Surrogate-model predictions for materials that may not exist:

We ran ML-r²SCAN+rVV10 on Cs2AuNbS4 [No. 70] and found that its CBM effective mass is 2.55 m_0.